Machine-learning estimates, not calculations

ML-estimated HSE06 predicts that a defect pair of nickel in an interstitial position and silicon incorporated on the zirconium sublattice in baddeleyite (zirconium dioxide) has a pairing energy (energy cost of separating the pair) for Fermi level at the host's own trapped hole's level of 0.74 eV.
ML-estimated HSE06 predicts that carbon-vacancy-assisted migration of carbon-site nitrogen in 4H-silicon carbide (space group P6₃mc) (charge state +1) has a migration barrier of 4.28 eV.
ML-estimated HSE06 gives a defect pair of phosphorus incorporated on the oxygen sublattice and gallium incorporated on the oxygen sublattice in rutile tin dioxide (space group P4₂/mnm) a pairing energy (energy cost of separating the pair) for Ga_O³⁺ + P_O⁵⁺ → (Ga_O-P_O)⁸⁺ of -2.48 eV.
ML-HSE06 predicts that a defect pair of silicon incorporated on the oxygen sublattice and hafnium incorporated on the zinc sublattice in zinc oxide (ZnO) (remark: shallow levels aren't counted) has a transition level (4+/2+) above E_v of 0.22 eV.